Surrogate-model predictions for real and hypothetical materials:

When the Ta2Se–1L MoSSe (Se side down) interface is calculated with ML-r²SCAN+rVV10, the unrelaxed work of separation is 0.34 J/m².